# Values estimated by a neural network for real and hypothetical materials (not simulated directly)

We ran ML-r2SCAN on a neutral N vacancy in rhombohedral CaZrN2 (R3m, No. 160) (N-rich conditions) and found that its defect formation enthalpy ΔH_f is 3.06 eV.
We ran ML-r2SCAN on a neutral C vacancy in monoclinic Hf5NbC6 (C2/m, No. 12) (C-rich conditions) and found that its defect formation enthalpy ΔH_f is 1.13 eV.
When a neutral Er vacancy in orthorhombic Er2RuSi3 (Fddd, No. 70) (Er-rich conditions) is calculated with ML-r2SCAN+rVV10, the defect formation enthalpy ΔH_f is 4.70 eV.
When a neutral P vacancy in orthorhombic TaZr2P (C2221, No. 20) (P-rich conditions) is calculated with ML-r2SCAN, the defect formation enthalpy ΔH_f is 4.68 eV.